AgTiCl2F2 in C2/c, no. 15 by ML-r2SCAN+U -> hole mass 10.2 m_e
1L-SnS2 on a Mg (10-10) electrode by ML-r2SCAN+rVV10 with HSE06 band edges (remark: this method failed a lab check) -> electron barrier 0.41 eV
KTaO3/AgTaO3 interface grown on CaTiO3(001) by an ML model of a dielectric-dependent hybrid+SOC (remark: this method failed a lab check) -> hole barrier from the first layer into the second -1.07 eV
amorphous As31Ge24S39Se6 by ML-HSE06 (remark: a learned potential made the glass) -> predicted gap without tail states 2.20 eV
AlAs0.6875P0.3125/Al0.1875Ga0.8125As interface grown on GaAs(001) by ML-HSE06+SOC (remark: this method failed a lab check) -> electron barrier from the first layer into the second 0.19 eV
melt-quenched amorphous 42Ta2O5-27Al2O3-22Bi2O3-9La2O3 (mol%) by ML-r2SCAN+rVV10 (remark: a learned potential made the glass) -> density 7.04 g/cm³
NaCrO3F in C2/m by ML-HSE06 -> predicted band gap 4.35 eV
W3Ru2C in P4132, no. 213 by ML-r2SCAN -> shear modulus 115 GPa
TlMnSbS3 in P21/m, no. 11, missing thallium atom by ML-r2SCAN with HSE06 band edges (remark: further charges may be stable) -> transition level above valence band (0/-1) 0.07 eV
VAgAs2Se6 (2L) by ML-r2SCAN+rVV10 (remark: this method failed a lab check) -> work of separation 0.306 J/m²
Hf2Cu/AlN (0001) contact by ML-r2SCAN -> interface energy 1.57 J/m²
I4/m XeIF7(001) on P63/mmc WSe2(0001) by ML-r2SCAN+rVV10 with HSE06 band edges -> valence offset (film less substrate) -4.11 eV
MnSi in Cmcm, no. 63, Si_i diffusion, path: the easiest by ML-r2SCAN on a learned potential's paths -> migration barrier 0.84 eV
AuSb2/AlP (001) contact by ML-r2SCAN with HSE06 band edges (remark: this method failed a lab check) -> electron barrier 0.82 eV
BaCr/a-SiO2 interface by ML-r2SCAN (remark: a learned potential made the glass) -> unrelaxed work of separation 2.50 J/m²
La2AgSb3Te11 in Pn-3, no. 201 by ML-PBEsol -> bulk modulus 37.0 GPa
melt-quenched amorphous 86.5TiO2-8.1Al2O3-5.4HfO2 (mol%) by ML-r2SCAN with HSE06's shift (remark: a learned potential made the glass; this method failed a lab check) -> predicted Tauc gap 4.06 eV
melt-quenched amorphous As30Si6S48Te16 by an ML model of a learned potential -> density 3.39 g/cm³
Rb2Se in Fm-3m, no. 225, (110) face by ML-r2SCAN+rVV10 -> surface energy 0.29 J/m²
RbBrF4 in I4/mcm by ML-r2SCAN -> hole mass 27.5 m_e
BaCaTi2O6 in R3m, no. 160 by ML-r2SCAN -> electronic permittivity 5.43
amorphous Si66La34 oxynitride with 61% N by ML-r2SCAN+rVV10 (remark: a learned potential made the glass) -> Young's modulus 121 GPa
ZnGa2O4 in Pm, no. 6, Zn_i diffusion, ion charge: 2, path: the easiest by ML-r2SCAN on a learned potential's paths -> migration barrier 0.27 eV
SrRhSi in P4/nmm, no. 129 by ML-r2SCAN+rVV10 -> shear modulus 32.3 GPa